ML-r²SCAN predicts that the neutral Sn vacancy (VSn) in Sn₆ReZr₃ (#36) (Sn-rich growth conditions) has a formation enthalpy of 1.1 eV.
ML-r²SCAN with HSE06 band edges predicts that the Ti vacancy (VTi) in Ti₄Ni₂O₉F₂ (#12) (remark: further charges may be stable) has a transition level ε(+1/0) measured from the VBM of 0.9 eV.